## BaZr0.75Ti0.25O3/NaSbO3 on KNbO3(001)
an ML model of a dielectric-dependent hybrid with spin–orbit coupling results
remark: this method failed a lab check
electron barrier from the first layer into the second layer: -2.01 eV

## junction between β-Al0.25In0.5Ga1.25O3 and β-In2O3 on a (−201) β-AlIn0.25Ga0.75O3 substrate
an ML model of a dielectric-dependent hybrid with spin–orbit coupling results
remark: this method failed a lab check
electron barrier from the first layer into the second layer: -0.87 eV